A fitted model's guesses for known or invented materials (not calculations).

When carbon replacing tellurium in tetragonal NaIn₇As₆Te₂ in P4̄m2 is calculated with ML-DD-RSH-CAM (remark: further charges may be stable), the (0/−1) CTL above the VBM is 0.20 eV.

When antisite cadmium on the tin sublattice in monoclinic Ag₂CdSnSe₄ in Pc is calculated with ML-r2SCAN+rVV10 with HSE06 band edges (remark: further charges may be stable), the (0/−1) CTL above the VBM is 0.25 eV.

We ran ML-HSE on carbon replacing nitrogen in orthorhombic In₂AlN₃ in Cmc2₁ (remark: further charges may be stable) and found that its (0/−1) CTL above the VBM is 1.09 eV.

When gallium replacing tin in ilmenite-type calcium tin oxide is calculated with ML-HSE (remark: further charges may be stable), the (0/−1) CTL above the VBM is 1.16 eV.

We ran ML-HSE on a silicon monovacancy in trigonal RhSiO₃ in P3̄1m (remark: further charges may be stable) and found that its (0/−1) CTL above the VBM is 0.71 eV.

We ran ML-r2SCAN with HSE06 band edges on F on O's site in LiGeBO4 in I-4 (remark: further charges may be stable) and found that its (0/−1) CTL above the VBM is 4.82 eV.

When copper replacing tellurium in tetragonal tellurium dioxide (TeO₂) in P4₁2₁2 is calculated with ML-HSE (remark: further charges may be stable), the (0/−1) CTL above the VBM is 0.83 eV.

When oxygen replacing phosphorus in monoclinic iron tetraphosphide (FeP₄) in P2₁/c is calculated with ML-r2SCAN with HSE06 band edges (remark: further charges may be stable), the (0/−1) CTL above the VBM is 1.65 eV.

We ran ML-PBE0 on gallium replacing germanium in tetragonal germania (GeO₂) in P4₂/mnm (remark: further charges may be stable) and found that its (0/−1) CTL above the VBM is 0.70 eV.

When magnesium replacing aluminum in rhombohedral Al₄B₆O₁₅ in R3 is calculated with ML-r2SCAN with HSE06 band edges (remark: further charges may be stable), the (0/−1) CTL above the VBM is 1.91 eV.

We ran ML-HSE on As on S's site in In2S3 in I41/amd (remark: further charges may be stable) and found that its (0/−1) CTL above the VBM is 0.75 eV.

When potassium replacing barium in monoclinic Ba₂ZnSi₂O₇ in C2/c is calculated with ML-r2SCAN with HSE06 band edges (remark: further charges may be stable), the (0/−1) CTL above the VBM is 1.35 eV.

We ran ML-r2SCAN with HSE06 band edges on a lithium monovacancy in tetragonal Li₂Al₃GaCu₂Te₆S₂ in I4̄2m (remark: further charges may be stable) and found that its (0/−1) CTL above the VBM is 0.20 eV.

We ran ML-r2SCAN with HSE06 band edges on carbon replacing arsenic in trigonal GaAlGeSiAs₂ in P3m1 (remark: further charges may be stable) and found that its (0/−1) CTL above the VBM is 0.05 eV.

We ran ML-DD-RSH-CAM on Rb vacancy in Rb2Li14Hf3O14 in Immm (remark: further charges may be stable) and found that its (0/−1) CTL above the VBM is 1.96 eV.

We ran ML-HSE on Be on P's site in Mg2BeP2 in P3m1 (remark: further charges may be stable) and found that its (0/−1) CTL above the VBM is 0.83 eV.

We ran ML-r2SCAN+rVV10 with HSE06 band edges on oxygen replacing selenium in tetragonal Zn₂SnSe₄ in I4̄ (remark: further charges may be stable) and found that its (0/−1) CTL above the VBM is 1.94 eV.

We ran ML-r2SCAN with HSE06 band edges on nitrogen replacing tin in chalcopyrite BeSnP₂ (remark: further charges may be stable) and found that its (0/−1) CTL above the VBM is 0.89 eV.

When Fe on Mg's site in Mg3ZnO4 in Pmmm is calculated with ML-r2SCAN with HSE06 band edges (remark: further charges may be stable), the (0/−1) CTL above the VBM is 4.88 eV.

We ran ML-r2SCAN+rVV10 with HSE06 band edges on iron replacing yttrium in orthorhombic BaYAgTe₃ in Cmcm (remark: further charges may be stable) and found that its (0/−1) CTL above the VBM is 0.36 eV.

When antisite sulfur on the arsenic sublattice in monoclinic KPtAsS₂ in P2₁ is calculated with ML-r2SCAN with HSE06 band edges (remark: further charges may be stable), the (0/−1) CTL above the VBM is 1.30 eV.

We ran ML-r2SCAN with HSE06 band edges on Co on Ta's site in YTaO4 in C2/c (remark: further charges may be stable) and found that its (0/−1) CTL above the VBM is 1.39 eV.

When lithium replacing cadmium in cubic Cd₇ZnTe₈ in F4̄3m is calculated with ML-r2SCAN+rVV10 with HSE06 band edges (remark: further charges may be stable), the (0/−1) CTL above the VBM is 0.06 eV.

When silver replacing oxygen in pyrite-type zinc peroxide is calculated with ML-HSE (remark: further charges may be stable), the (0/−1) CTL above the VBM is 2.10 eV.

We ran ML-r2SCAN with HSE06 band edges on lithium replacing sulfur in tetragonal manganese thiogallate (MnGa₂S₄) in I4̄2m (remark: further charges may be stable) and found that its (0/−1) CTL above the VBM is 2.12 eV.

When Fe on Zn's site in Sr2ZnN2 in I4/mmm is calculated with ML-HSE (remark: further charges may be stable), the (0/−1) CTL above the VBM is 1.33 eV.

We ran ML-HSE on antisite sulfur on the mercury sublattice in tetragonal MgHgS₂ in P4̄m2 (remark: further charges may be stable) and found that its (0/−1) CTL above the VBM is 1.69 eV.

We ran ML-HSE on potassium replacing cesium in orthorhombic CsLi₂BS₃ in Pnma (remark: further charges may be stable) and found that its (0/−1) CTL above the VBM is 3.89 eV.

When tin replacing bismuth in hexagonal Bi₂Ge₃O₉ in P6₃/m is calculated with ML-HSE (remark: further charges may be stable), the (0/−1) CTL above the VBM is 2.21 eV.

We ran ML-HSE on Sn on F's site in BeSnF4 in C2/c (remark: further charges may be stable) and found that its (0/−1) CTL above the VBM is 2.64 eV.

When antisite copper on the calcium sublattice in orthorhombic CaCuAs in P2₁2₁2 is calculated with ML-HSE (remark: further charges may be stable), the (0/−1) CTL above the VBM is 0.00 eV.

When a chlorine monovacancy in orthorhombic TlClTe in Pnma is calculated with ML-HSE (remark: further charges may be stable), the (0/−1) CTL above the VBM is 1.14 eV.